Estimates, from a fitted model

# ML-estimated Debye temperature θ_D [K]
Mn2Sb0.9Bi0.1 is 224
Au3K4 is 135
NbBrTi is 261
Ru6Y2Zr is 275
CaCo2Sb2 (space group I4/mmm) is 254
Ag0.91Fe0.09 is 213
Ta0.2P0.8Fe1.23Te3 is 186
SrMg(TiO3)2 is 590